Surrogate-model predictions

ML-r²SCAN run on rhombohedral Bi2SrTiO6 [R3] finished: total integrated IR intensity = 11981 km/mol
ML-r2SCAN+U run on monoclinic Nb2Cr2SiGeO12 [C2] finished: shear wave velocity = 4.60 km s⁻¹